Rough figures, taken from calculations and perturbed at random

At the approximate HSE06 level, La on the Zr sublattice paired with an empty O lattice site at nearest-neighbour distance in Hf0.5Zr0.5O2 in hafnia's polar orthorhombic form, with Hf and Zr in alternate (001) planes shows a +2/+1 level relative to the VBM of 0.17 eV. According to approximate HSE06, substitutional Sn on the Si sublattice beside substitutional Sn on the Si sublattice in α-quartz SiO2 has a (0/-1) level measured from the valence band maximum of 4.92 eV. At the approximate HSE06 level, the 1NN complex of the V_O defect with the Hf vacancy in baddeleyite-type HfO2 (remark: v_Hf–v_O(-4) may not be converged) shows a ε(-3/-4) referenced to the valence band edge of 5.35 eV. At the approximate HSE06 level, Mg on Si's site next to Sc on Si's site in 4H-SiC (P63mc) shows a transition level above valence band (0/-1) of 0.66 eV. At the approximate HSE06 level, carbon in place of one aluminum atom next to a C_Al substitution in α-Al2O3 (R-3c) (remark: C_Al–C_Al(-4) may not be converged; C_Al–C_Al(-6) may not be converged) shows a -4/-6 ionization level above the VBM of 6.74 eV. According to approximate HSE06, C replacing an O atom paired with substitutional Ca on the Zr sublattice in monoclinic ZrO2 (P21/c) has a ε(-2/-4) − E_V of 3.95 eV.